{"compound": "Sc6Co2Rh3", "space_group": "Immm, No. 71", "method": "ML-DFT (r2SCAN)", "rigidity modulus [GPa]": 50}
{"compound": "VTa4Re11", "space_group": "Pm-3m, No. 221", "method": "ML-DFT (r2SCAN)", "B0 [GPa]": 329}
{"compound": "InGa4Sb5", "space_group": "Imm2", "system": "Ga and In on each other's sites, charge: 0", "method": "ML-r²SCAN+rVV10", "E_f (close antisite pair) [eV]": -0.1}
{"compound": "Ho3TlN", "space_group": "Pm-3m, No. 221", "system": "(110) surface plane", "method": "ML-DFT (r2SCAN)", "surface energy σ [J/m2]": 1.4}
{"compound": "MgAs2O6", "space_group": "C2/c, No. 15", "method": "ML-DFT (r2SCAN)", "low-frequency dielectric constant": 7}
{"compound": "Pm-3m HoTl(100)/P-4m2 InGaAs2(001) [zincblende (100)]", "method": "ML-r²SCAN+rVV10", "remark": "this method failed a lab check", "W_sep [J/m2]": 2.8}
{"compound": "Na3MoO4(IO3)", "space_group": "P-1, No. 2", "method": "ML-DFT (r2SCAN)", "remark": "without LO-TO splitting", "ω_max(Γ) [cm⁻¹]": 933}
{"compound": "Pm-3m Sc3InN(100) contact to P-3m1 Ba3MgNb2O9(0001)", "method": "ML-r²SCAN+rVV10 with HSE06 band edges", "remark": "this method failed a lab check", "n-type Schottky barrier [eV]": 0.2}
{"compound": "Zn15PbSn8Si8P32", "space_group": "P-4, No. 81", "method": "ML-DFT (r2SCAN)", "B0 [GPa]": 79}
{"compound": "C20H24P2N2O8", "space_group": "P-3, No. 147", "method": "ML-hybrid DFT (HSE06)", "predicted Eg [eV]": 4.6}
{"compound": "SbRu3", "space_group": "Pm-3m, No. 221", "system": "migration of the ruthenium interstitial, path: the easiest", "method": "ML-r²SCAN on a learned potential's paths", "migration barrier Em [eV]": 0.6}
{"compound": "BaSn0.5Ti0.5O3/Ba0.5Sr0.5Zr0.75Sn0.25O3, strained to SrZr0.25Sn0.75O3 (001)", "method": "an ML model of a dielectric-dependent hybrid+SOC", "remark": "this method failed a lab check", "ΔEv (BaSn0.5Ti0.5O3 relative to Ba0.5Sr0.5Zr0.75Sn0.25O3) [eV]": 0.3}
{"compound": "LiSb3O8", "space_group": "P21/c, No. 14", "method": "ML-hybrid DFT (HSE06)", "electronic contribution to the dielectric constant": 3.8}
{"compound": "Fe5Si4", "space_group": "I4/m, No. 87", "system": "(101) surface plane", "method": "ML-DFT (r2SCAN)", "work function [eV]": 4.7}
{"compound": "RbTaBr6", "space_group": "R-3", "system": "(11-23) surface", "method": "ML-r²SCAN+rVV10", "surface energy σ [J/m2]": 0.2}
{"compound": "Pd3NbC4", "space_group": "Cmmm, No. 65", "method": "ML-DFT (r2SCAN)", "ρ(300 K) [micro-ohm cm]": 33}
{"compound": "Y4PTe2Se", "space_group": "P2/m, No. 10", "method": "ML-DFT (r2SCAN)", "Drude plasma frequency [eV]": 3.2}
{"compound": "amorphous silicon-boron-carbon (10 at.% Si, 40 at.% B and 50 at.% C, 3.052 g/cm3)", "method": "ML-r²SCAN+rVV10", "remark": "a learned potential made the glass", "formation energy per atom (E_form) [eV atom⁻¹]": 0.4}
{"compound": "CuPd(110) on LaInO3(100) (orthorhombic perovskite structure)", "method": "ML-r²SCAN+rVV10 with HSE06 band edges", "n-type Schottky barrier [eV]": 1.9}
{"compound": "I41/amd Sn(110)/Fm-3m CaO(100)", "method": "ML-r²SCAN+rVV10", "remark": "this method failed a lab check", "W_sep [J/m2]": 0.6}
{"compound": "CsHf2TiN4", "space_group": "Pm, No. 6", "system": "(012) surface plane", "method": "ML-DFT (PBEsol)", "surface energy σ [J/m2]": 0.9}
{"compound": "MgZrCrMo2O12", "space_group": "P-31c, No. 163", "method": "ML-hybrid DFT (HSE06)", "predicted Eg [eV]": 3.5}
{"compound": "amorphous Al39Si38B13Y10 oxynitride with 50% N", "method": "ML-r²SCAN+rVV10", "remark": "a learned potential made the glass", "Young's modulus E [GPa]": 157}
{"compound": "InAs/InGaP (In fraction 0.75), strained to InP (001)", "method": "ML-HSE06+SOC", "remark": "this method failed a lab check", "ΔEv (InAs relative to In0.75Ga0.25P) [eV]": 0.5}